formula & space group & system & functional & remark & result \\
\hline
KTaO$_3$/SrTi$_{0.75}$Ge$_{0.25}$O$_3$ heterojunction, pseudomorphic on K$_{0.5}$Na$_{0.5}$Ta$_{0.25}$Nb$_{0.75}$O$_3$(001) & - & - & an ML model of a dielectric-dependent hybrid + SOC & this method failed a lab check & hole barrier from the first layer into the second -0.41 eV \\
La$_2$RhSi & R3m & (0001) surface plane & ML-RPBE & - & adsorption energy of H by RPBE -0.65 eV \\